Learned estimates of DFT results for materials that may not exist (not first-principles results):

Calculations on Ga$_{32}$Ge$_{38}$Se$_{30}$ glass (at.%) with ML-r²SCAN (remark: a learned potential made the glass) yield a static relative permittivity ε$_{r}$ of 17.

Calculations on the Ir$_{5}$Pd$_{2}$S$_{16}$Ti$_{5}$ (101) surface in Pm, #6 with an ML model of the study of adsorption in HSE06 (starting from r²SCAN+rVV10's structures) yield a sulfur adsorption energy calculated with the HSE06 hybrid functional of -0.7 eV.

With ML-r²SCAN with hybrid band edges, we obtain for gallium nitride with an amorphous Ge$_{0.9}$Ga$_{0.1}$O$_{1.95}$ overlayer (remark: a learned potential made the glass; this method failed a lab check) a ΔE$_{c}$ (Ge$_{0.9}$Ga$_{0.1}$O$_{1.95}$ minus GaN) of 0.9 eV.

Calculations on amorphous Al51Si38La11 oxide with ML-r²SCAN (remark: a learned potential made the glass) yield an estimated electronic gap counting tail states of 4.3 eV.